A fitted model's guesses for known or invented materials

* Mg$_{2}$Zn$_{2}$InAgO$_{8}$ (#7): ML-DFT-r2SCAN predicted least direct gap 0.8 eV
* Ca$_{2}$AsN$_{3}$ (#64): ML-DFT-HSE06 predicted least direct gap 3.7 eV
* MgHgGe$_{2}$P$_{4}$ (#82): ML-DFT-HSE06 predicted least direct gap 1.8 eV
* InCo$_{2}$Ag$_{3}$Mo$_{6}$O$_{24}$ (#1): ML-DFT-r2SCAN predicted least direct gap 0.7 eV
* HoSbO$_{4}$ (#88): ML-r2SCAN+U (remark: 4f levels left out) predicted least direct gap 3.3 eV
* BiCdSbO$_{6}$ (#149): ML-DFT-r2SCAN predicted least direct gap 1.0 eV
* Zn$_{2}$Ti$_{2}$O$_{5}$ (#6): ML-DFT-HSE06 predicted least direct gap 1.4 eV
* LuTeI (#67): ML-DFT-HSE06 predicted least direct gap 2.3 eV